At the ML-r2SCAN+rVV10 level, monoclinic tungsten molybdenum oxide WMoO₆ [Pm] shows an E_f of -2.2 eV per atom.

At the ML-r2SCAN meta-GGA level, tetragonal calcium nickel germanide CaNiGe₃ [I4mm] shows an E_f of -0.4 eV per atom.